## monoclinic Ga4GeO8(001) on a tetragonal SrMoO4(001) substrate
ML-r2SCAN+rVV10 results
remark: this method failed a lab check
work of separation W_sep: 1.13 J/m^2

## hexagonal CdS(10-10) on a ferroelectric orthorhombic ZrO2(100) substrate
ML-r2SCAN+rVV10 results
remark: this method failed a lab check
work of separation W_sep: 0.62 J/m^2

## wurtz-stannite Cu2ZnSiS4(010) on a Ba2As2O5(100) [P21/c] substrate
ML-r2SCAN+rVV10 results
remark: this method failed a lab check
work of separation W_sep: 0.50 J/m^2

## rhombohedral PdCoO2(0001) on an orthorhombic AlInN2(100) [wurtzite (11-20)] substrate
ML-r2SCAN+rVV10 results
remark: this method failed a lab check
work of separation W_sep: 3.39 J/m^2

## tetragonal NbAs(001) on a rhombohedral Al2O3(01-12) substrate, lattice match 2
ML-r2SCAN+rVV10 results
remark: this method failed a lab check
work of separation W_sep: 2.00 J/m^2

## rock-salt GdSb(100) on a tetragonal YB4(100) substrate
ML-r2SCAN+rVV10 results
remark: this method failed a lab check
work of separation W_sep: 1.54 J/m^2

## bcc Na(110) on an α-GaGeTe(0001) substrate
ML-r2SCAN+rVV10 results
remark: this method failed a lab check
work of separation W_sep: 0.46 J/m^2

## perovskite YScO3(110) on an orthorhombic ZrGe2(010) substrate, lattice match 2
ML-r2SCAN+rVV10 results
remark: this method failed a lab check
work of separation W_sep: 1.95 J/m^2

## trigonal Ag2BaS2(0001) on an orthorhombic BaSiN2(010) substrate
ML-r2SCAN+rVV10 results
remark: this method failed a lab check
work of separation W_sep: 0.93 J/m^2

## marcasite-type CuSe2(010) on a tetragonal Fe2B(211) substrate
ML-r2SCAN+rVV10 results
remark: this method failed a lab check
work of separation W_sep: 2.09 J/m^2

## orthorhombic Co2Si(001) on a C15 HfMo2(100) substrate
ML-r2SCAN+rVV10 results
remark: this method failed a lab check
work of separation W_sep: 4.87 J/m^2

## TaN(10-11) [P-62m] on a cubic CaO(100) substrate
ML-r2SCAN+rVV10 results
remark: this method failed a lab check
work of separation W_sep: 1.21 J/m^2

## orthorhombic FeAl6(100) on a hexagonal WC(10-10) substrate
ML-r2SCAN+rVV10 results
remark: this method failed a lab check
work of separation W_sep: 3.55 J/m^2

## cubic YPt3(111) on a sillenite Bi12GeO20(100) substrate
ML-r2SCAN+rVV10 results
remark: this method failed a lab check
work of separation W_sep: 1.65 J/m^2

## rhombohedral PtTe(0001) on an orthorhombic Ag2SO4(011) substrate
ML-r2SCAN+rVV10 results
remark: this method failed a lab check
work of separation W_sep: 0.57 J/m^2

## orthorhombic VB(111) on an orthorhombic Ag2SeO4(111) substrate
ML-r2SCAN+rVV10 results
remark: this method failed a lab check
work of separation W_sep: 2.64 J/m^2